beryllium scandium neptunium oxide BeSc2NpO8 in Cmmm
functional: ML-r²SCAN+U
formation energy per atom: -3.0 eV per atom